Properties predicted by machine learning for real and hypothetical materials

[ML-r2SCAN] amorphous Ta70Hf16Al14 oxide (remark: a learned potential made the glass): ε_s = 16.3
[ML-r2SCAN] Au7Pt5Sr in Imm2: compression modulus = 159 GPa
[ML-r²SCAN+rVV10] MnAlH4 in Cmcm: compression modulus = 63 GPa
[ML-r2SCAN] crystalline HfWC2–ZrO2 interface (remark: a learned potential made the glass; this method failed a lab check): effective work function = 3.90 eV
[ML-r2SCAN] Fe2ScSbS5 in P1, (010) surface: surface energy per unit area = 0.38 J/m²
[ML-r2SCAN] MoY2N3 in Pnma (remark: without LO-TO splitting): highest optical phonon frequency at Γ = 674 1/cm
[ML-r²SCAN+U] Cr2ULi24O27 in Fddd: conduction-band effective mass = 14.6 m_0
[ML-r²SCAN+rVV10] InBiNa2S4 in P2/m, at a temperature of 300 K: lattice thermal conductivity κ_l in the absence of isotopic disorder = 1.92 W/m·K
[ML-r2SCAN] Ti2Fe3CuPt2Pb2 in P-42m: estimated bandgap energy = 0.00 eV
[ML-r²SCAN+rVV10] Hf5Ge3(0001)/Hf(0001) interface (remark: this method failed a lab check): work per unit area to separate the interface into two free surfaces = 3.69 J/m²
[ML-r²SCAN+rVV10] Fdd2 Ag2O3(010) on P212121 Ag2GeO3(001) (remark: this method failed a lab check): work per unit area to separate the interface into two free surfaces = 1.81 J/m²
[ML-r²SCAN+rVV10 with HSE06 band edges] film of Si2N2O(110) on PdSe2(001): band offset VBM(Si2N2O) − VBM(PdSe2) = -1.59 eV